Surrogate-model predictions

1. P-31m Ta2N(0001) on P4/nmm BaHCl(001): ML-estimated r2SCAN+rVV10 (remark: this method failed a lab check: work of separation) ideal work of separation (W_sep) 0.7 J/m2
2. I-43d Th3Sb4(110) on F-43m AgI(110): ML-estimated r2SCAN+rVV10 ideal work of separation (W_sep) 1 J/m2
3. body-centered cubic W(110)/cubic SrTl(100) junction: ML-estimated r2SCAN+rVV10 ideal work of separation (W_sep) 2.6 J/m2
4. Rh(001)/B-ended TiB₂(0001) interface: ML-estimated r2SCAN+rVV10 (remark: this method has passed no lab check, and failed one on pairs that react) separation work 5.8 J/m2
5. cubic antiperovskite K₃OI(100)/cubic BaZrO₃(100) junction: ML-estimated r2SCAN+rVV10 ideal work of separation (W_sep) 1.8 J/m2
6. cubic TaC(100)/orthorhombic inverse perovskite Sr₃SiO(010) junction: ML-estimated r2SCAN+rVV10 (remark: this method failed a lab check: work of separation) ideal work of separation (W_sep) 1.3 J/m2
7. orthorhombic AuSn₄(010)/CrB-type TaB(010) junction: ML-estimated r2SCAN+rVV10 ideal work of separation (W_sep) 2.9 J/m2
8. tetragonal Hf₃Si₂(111)/rhombohedral Bi(0001) junction: ML-estimated r2SCAN+rVV10 ideal work of separation (W_sep) 1.6 J/m2
9. tetragonal Zr₂Ni(110)/C54 RuAl₂(001) junction: ML-estimated r2SCAN+rVV10 (remark: this method failed a lab check: work of separation) ideal work of separation (W_sep) 3.4 J/m2
10. R-3m RbLuSe2(10-14) on R-3m KLaTe2(0001): ML-estimated r2SCAN+rVV10 ideal work of separation (W_sep) 0.3 J/m2
11. trigonal Ni₂In₃(0001)/cubic PrH₂(111) junction: ML-estimated r2SCAN+rVV10 ideal work of separation (W_sep) 1.4 J/m2
12. rhombohedral MgAl₂Se₄(0001)/hexagonal MoSe₂(0001) junction: ML-estimated r2SCAN+rVV10 ideal work of separation (W_sep) 0.3 J/m2
13. rhombohedral CuInO₂(011̄2)/tetragonal Th₂N₂Te(101) junction: ML-estimated r2SCAN+rVV10 ideal work of separation (W_sep) 1.1 J/m2
14. tetragonal Pt₂Si(101)/cubic GaAs(110) junction: ML-estimated r2SCAN+rVV10 (remark: this method failed a lab check: work of separation) ideal work of separation (W_sep) 1.5 J/m2
15. orthorhombic Ti₃B₄(001)/rhombohedral LiRhO₂(0001) junction: ML-estimated r2SCAN+rVV10 (remark: this method failed a lab check: work of separation) ideal work of separation (W_sep) 1.6 J/m2
16. body-centered cubic Na(111)/hexagonal Ti(0001) junction: ML-estimated r2SCAN+rVV10 ideal work of separation (W_sep) 1.2 J/m2
17. wurtz-stannite Cu₂MgSiSe₄(010)/trigonal MgI₂(011̄1) junction: ML-estimated r2SCAN+rVV10 ideal work of separation (W_sep) 0.3 J/m2
18. Pnma TiSi(110) on Cmc21 K2Se3(110): ML-estimated r2SCAN+rVV10 (remark: this method failed a lab check: work of separation) ideal work of separation (W_sep) 1.5 J/m2
19. tetragonal TlInSe₂(100)/rhombohedral CsICl₂(101̄1) junction: ML-estimated r2SCAN+rVV10 ideal work of separation (W_sep) 0.2 J/m2
20. Cr(110)/Mo-ended SrMoO₃(001) interface: ML-estimated r2SCAN+rVV10 (remark: this method has passed no lab check, and failed one on pairs that react) separation work 2.9 J/m2
21. tetragonal VNi₃(001)/SiO₂(001) [P4₁2₁2] junction: ML-estimated r2SCAN+rVV10 (remark: this method failed a lab check: work of separation) ideal work of separation (W_sep) 3.4 J/m2
22. Pnma PtGe(101) on P63/mmc C(0001): ML-estimated r2SCAN+rVV10 ideal work of separation (W_sep) 0.4 J/m2
23. hexagonal TaB₂(0001)/B1 KF(100) junction: ML-estimated r2SCAN+rVV10 (remark: this method failed a lab check: work of separation) ideal work of separation (W_sep) 0.4 J/m2
24. P4/mbm V3B2(201) on Pm-3m ScAl3(110): ML-estimated r2SCAN+rVV10 ideal work of separation (W_sep) 3.6 J/m2
25. cubic La(100)/body-centered cubic Mo(110) junction: ML-estimated r2SCAN+rVV10 ideal work of separation (W_sep) 3 J/m2
26. P21/c LaTaO4(100) on P-43m Cu3NbSe4(110): ML-estimated r2SCAN+rVV10 ideal work of separation (W_sep) 0.8 J/m2
27. Fm-3m KCl(100) on C2/m ZnV2O6(001): ML-estimated r2SCAN+rVV10 ideal work of separation (W_sep) 0.3 J/m2
28. Pm-3n Nb3Te(110) on I41/amd Sn(110): ML-estimated r2SCAN+rVV10 ideal work of separation (W_sep) 3.5 J/m2
29. tetragonal Cu₂ZnGeS₄(001)/4H SiC(112̄0) junction: ML-estimated r2SCAN+rVV10 ideal work of separation (W_sep) 1.4 J/m2
30. P63/mmc La(0001) on Fm-3m BaF2(111): ML-estimated r2SCAN+rVV10 (remark: this method failed a lab check: work of separation) ideal work of separation (W_sep) 0.6 J/m2
31. hexagonal Hf₂S(0001)/tetragonal Sn(110) junction: ML-estimated r2SCAN+rVV10 ideal work of separation (W_sep) 3 J/m2
32. D019 Ti₃Al(101̄0)/orthorhombic PtGe₂(010) junction: ML-estimated r2SCAN+rVV10 ideal work of separation (W_sep) 3.5 J/m2